Surrogate-model predictions

* Ag(111) on an YRh2(100) substrate: ML-estimated r2SCAN+rVV10 work of interfacial separation 2.43 J/m^2
* TiSe2(0001) on a LiPb(10-11) substrate: ML-estimated r2SCAN+rVV10 work of interfacial separation 1.25 J/m^2
* Li(111) on a LiPd(10-11) substrate: ML-estimated r2SCAN+rVV10 work of interfacial separation 1.55 J/m^2
* P-3m1 SnSe2(0001) on R-3m Bi2Te2Se(0001): ML-estimated r2SCAN+rVV10 work of interfacial separation 0.23 J/m^2
* BaCu2S2(001) on a BaAgP(0001) substrate: ML-estimated r2SCAN+rVV10 work of interfacial separation 0.86 J/m^2
* P63/mmc PdTe(0001) on Fm-3m BaTe(100): ML-estimated r2SCAN+rVV10 (remark: this method failed a lab check: work of separation) work of interfacial separation 0.81 J/m^2
* Al(111)–rock salt-type SrO(110) interface: ML-estimated r2SCAN+rVV10 (remark: this method failed a lab check: a work of adhesion's change between two substrates) work of separation (WoS) 1.61 J/m^2
* Na(110)–M′-fergusonite-type YTaO4(010) interface: ML-estimated r2SCAN+rVV10 (remark: this method failed a lab check: a work of adhesion's change between two substrates) work of separation (WoS) 0.66 J/m^2
* LaTaO4(100) on a LiO(11-20) substrate: ML-estimated r2SCAN+rVV10 work of interfacial separation 1.54 J/m^2
* Pm-3m PbTiO3(110) on Fm-3m LiBr(100): ML-estimated r2SCAN+rVV10 work of interfacial separation 0.65 J/m^2
* I4/m Ti4O5(100) on P4/mbm Mo3B2(110): ML-estimated r2SCAN+rVV10 work of interfacial separation 4.04 J/m^2
* Ta2O5(110) on a GaF3(01-12) substrate: ML-estimated r2SCAN+rVV10 work of interfacial separation 0.68 J/m^2
* Pd(111) on a Pr2O2Se(01-11) substrate: ML-estimated r2SCAN+rVV10 (remark: this method failed a lab check: work of separation) work of interfacial separation 1.74 J/m^2
* Pm-3m SrHg(100) on I41/amd Sn(100): ML-estimated r2SCAN+rVV10 work of interfacial separation 1.52 J/m^2
* I-42m Cu2CdSiTe4(001) on P3121 BaZnO2(01-12): ML-estimated r2SCAN+rVV10 work of interfacial separation 0.9 J/m^2
* hexagonal NbN(10-10) on a HoTl(100) substrate: ML-estimated r2SCAN+rVV10 work of interfacial separation 3.21 J/m^2
* Pt(111)–TaN-terminated TaN(10−11) (tungsten carbide type) interface: ML-estimated r2SCAN+rVV10 (remark: this method has passed no lab check, and failed one on pairs that react) work of separation (WoS) 3.7 J/m^2
* Nb(100) on an YB4(001) substrate: ML-estimated r2SCAN+rVV10 work of interfacial separation 5.99 J/m^2
* Fm-3m LaS(100) on I-42d AgAlSe2(101): ML-estimated r2SCAN+rVV10 (remark: this method failed a lab check: work of separation) work of interfacial separation 1.03 J/m^2
* Bi(0001) on a TiO(20-1) substrate: ML-estimated r2SCAN+rVV10 work of interfacial separation 0.96 J/m^2
* SrS(100) on a BaZrO3(100) substrate: ML-estimated r2SCAN+rVV10 work of interfacial separation 1.69 J/m^2
* Im-3m Fe(110) on I4/mmm Bi2O2Se(103): ML-estimated r2SCAN+rVV10 (remark: this method failed a lab check: work of separation) work of interfacial separation 2.04 J/m^2
* Pb(110) on a ZnGa2O4(110) substrate: ML-estimated r2SCAN+rVV10 (remark: this method failed a lab check: work of separation) work of interfacial separation 0.94 J/m^2
* Ba4As2O(110) on a SnO2(110) substrate: ML-estimated r2SCAN+rVV10 work of interfacial separation 1.09 J/m^2
* Ag(111)–orthorhombic perovskite-type YAlO3(001) interface: ML-estimated r2SCAN+rVV10 (remark: this method failed a lab check: a work of adhesion's change between two substrates) work of separation (WoS) 0.85 J/m^2
* Pm-3m TbMg(110) on Pnma Ca2GeO4(010): ML-estimated r2SCAN+rVV10 (remark: this method failed a lab check: work of separation) work of interfacial separation 1.25 J/m^2
* I4/m Hf5Te4(110) on P4/mmm MnIr(110): ML-estimated r2SCAN+rVV10 work of interfacial separation 2.45 J/m^2
* Cu2CdSiS4(010) on a Sb2Te3(0001) substrate: ML-estimated r2SCAN+rVV10 work of interfacial separation 0.29 J/m^2
* P6/mmm TaB2(10-12) on Cmcm LaRh(010): ML-estimated r2SCAN+rVV10 work of interfacial separation 2.61 J/m^2
* Hf(0001) on TiSi2(010) (C49 structure): ML-estimated r2SCAN+rVV10 (remark: this method has passed no lab check, and failed one on pairs that react) work of separation (WoS) 3.9 J/m^2
* Tl(0001)–tungsten carbide-type MoC(10−10) interface: ML-estimated r2SCAN+rVV10 (remark: this method has passed no lab check, and failed one on pairs that react) work of separation (WoS) 1.56 J/m^2
* R3m InSe(0001) on Fm-3m Na2Se(111): ML-estimated r2SCAN+rVV10 work of interfacial separation 0.2 J/m^2